All results below come from a machine-learned surrogate that estimates what the named method would give; none is a calculation or measurement. Some random noise has been added.

The value we adopt for the ML-estimated r2SCAN+rVV10 interfacial work of separation of HfO2(110) (polar orthorhombic hafnia structure) coated with Cu(001), with an amount of B equivalent to 0.58 ML at the boundary (remark: this method failed a lab check: a work of adhesion's change between two substrates) is 1.6 J/m².
Here the complex binding energy (sum of the two neutral formation energies minus that of the neutral pair) for the nearest-neighbour configuration of one B atom in an interstitial position and the Na interstitial in SiGe, ordered as zinc blende (the real alloy is random) is given by ML-estimated HSE06 as about 1.2 eV.
For the Ti adatom directly beside the V_Te defect in monolayer MoTe2, the defect binding energy (pair and separate parts all uncharged, positive means bound) at the ML-estimated HSE06 level of theory is 1.6 eV.
If you need the pairwise binding energy for the nearest-neighbour pair of one Ag atom in an interstitial position and substitutional Mn on the B site in BN (P63/mmc) (remark: all defects neutral), ML-estimated HSE06 gives 1.9 eV.
At the ML-estimated HSE06 level, the interstitial trapping energy for an interstitial C atom bound to the B2V cluster in Ge (remark: all defects neutral) is 4.0 eV.
Here the pair binding energy (energy of the isolated neutral defects minus that of the neutral pair) for the nearest-neighbour configuration of the Zn_Mo substitutional defect and one O atom in place of a host Se atom in monolayer MoSe2 is given by ML-estimated HSE06 as about 0.0 eV.
This section concerns a pair of adjacent defects in wurtzite ZnO comprising P substituting for O and an extra Nb atom between lattice sites, whose pair binding energy (neutral charge states, negative if unbound) in ML-estimated HSE06 is 2.61 eV.
If ML-estimated HSE06 is used for a pair of adjacent defects in zinc-blende GaSb comprising a single C atom replacing Sb and Ru at an interstitial site (remark: all defects neutral), the resulting defect-pair binding energy is 1.4 eV.
For the F-on-P substitution next to one Fe atom in an interstitial position in zinc-blende InP, the ML-estimated HSE06 neutral-pair binding energy is about 2.0 eV.
If you need the capture energy (drop in energy on adding one neutral interstitial to the neutral cluster) for an interstitial vanadium atom trapped by a vacant site bordered by two Sb in substitutional positions in germanium, ML-estimated HSE06 gives 2.55 eV.
For Au substituting for Ge with C substituting for Si as its nearest neighbour in SiGe (F-43m) (remark: all defects neutral), the binding energy at the ML-estimated HSE06 level of theory is about 0.30 eV.
The table lists the ML-estimated HSE06 binding energy (drop in energy from two distant neutral defects to one neutral pair) for SiGe (F-43m) with an extra Ag atom between lattice sites sitting right next to a single Co interstitial as 0.6 eV.
The value we adopt for the ML-estimated r2SCAN segregation energy (negative when the best interface site is more stable than a site inside the semiconductor) of Ta at an interstitial site where La meets Si(001) (remark: an idealized interface) is -1.75 eV.
